Ta₁₄Al₂₁V₂Ag₃ in Fd3̄m / ML-r²SCAN / R(650 nm) 56.8 %
Ca2SbN3 in Cmc21 / ML-r²SCAN / largest longitudinal piezoelectric voltage constant 160 mV m/N
ZrPd₃Pt₂ in Cmmm / ML-r²SCAN / ρ 14.0 g cm⁻³
rhombohedral KYS₂(101̄1) deposited on wurtz-stannite AgCd₂GaS₄(100) / ML-r2SCAN+rVV10 / interface dipole barrier -1.87 eV